Estimated by a model fitted to DFT

ML-estimated r2SCAN+rVV10 run on Ni5Ge3(100) [C2]/Mo2GaC(10-10) [P63/mmc] interface finished: work of separation W_sep = 2.7 J/m²
ML-estimated r2SCAN+rVV10 run on PdCoO2(0001) [R-3m]/Ag2SO4(001) [Fddd] interface (remark: this method failed a lab check: work of separation) finished: work of separation W_sep = 1.9 J/m²
ML-estimated r2SCAN+rVV10 run on PtCoO2(0001) [R-3m]/BaCu2O2(101) [I41/amd] interface (remark: this method failed a lab check: work of separation) finished: work of separation W_sep = 1.8 J/m²
ML-estimated r2SCAN+rVV10 run on Fdd2 Y3Ge5(001) on Fm-3m HoAs(100) finished: work of separation W_sep = 1.2 J/m²
ML-estimated r2SCAN+rVV10 run on InTe(100) [Fm-3m]/AgCd2GaS4(100) [Pmn21] interface (remark: this method failed a lab check: work of separation) finished: work of separation W_sep = 0.5 J/m²
ML-estimated r2SCAN+rVV10 run on AlN(10-10) [P63mc]/K2O(111) [Fm-3m] interface finished: work of separation W_sep = 0.9 J/m²
ML-estimated r2SCAN+rVV10 run on LuS(100) [Fm-3m]/Nb3S4(10-10) [P63/m] interface finished: work of separation W_sep = 1.4 J/m²
ML-estimated r2SCAN+rVV10 run on TbHg(100) [Pm-3m]/Ho(10-10) [P63/mmc] interface finished: work of separation W_sep = 2.5 J/m²
ML-estimated r2SCAN+rVV10 run on NdSb(100) [Fm-3m]/Ba2Bi2O5(100) [P21/c] interface (remark: this method failed a lab check: work of separation) finished: work of separation W_sep = 0.9 J/m²
ML-estimated r2SCAN+rVV10 run on Cmc21 Cs2S3(110) on P63/mmc InSe(0001) finished: work of separation W_sep = 0.2 J/m²
ML-estimated r2SCAN+rVV10 run on Ca4P2O(001) [I4/mmm]/B2O3(01-11) [P3121] interface finished: work of separation W_sep = 0.8 J/m²
ML-estimated r2SCAN+rVV10 run on TiAlN2(110) [P4/mmm] [rock salt (100)]/La(100) [Fm-3m] interface finished: work of separation W_sep = 1.6 J/m²
ML-estimated r2SCAN+rVV10 run on RuB2(110)–Ce(001) interface (remark: this method has passed no lab check, and failed one on pairs that react) finished: work of separation W_sep = 4 J/m²
ML-estimated r2SCAN+rVV10 run on TaSi2(10-11) [P6422]/BiSe2(10-1) [C2/m] interface (remark: this method failed a lab check: work of separation) finished: work of separation W_sep = 1.8 J/m²
ML-estimated r2SCAN+rVV10 run on Sr(111) on BeAl2O4(101) (olivine structure) (remark: this method failed a lab check: a work of adhesion's change between two substrates) finished: work of separation W_sep = 1.4 J/m²
ML-estimated r2SCAN+rVV10 run on MoSi2(001) [I4/mmm]/Cu3Au(100) [Pm-3m] interface finished: work of separation W_sep = 3.8 J/m²